Approximate values from a learned model for materials that may not exist (not simulated directly)

ML-r²SCAN predicts that cubic LiIn3F6 (Fm-3m, #225) has a F_vib(600 K) of -151 meV per atom.